Compound, Space group, Method, Coefficient α of the SOC-induced valence-band spin splitting [eV Å]
monoclinic CaZrN3, "Pm, No. 6", ML-r²SCAN + spin-orbit coupling, 0.081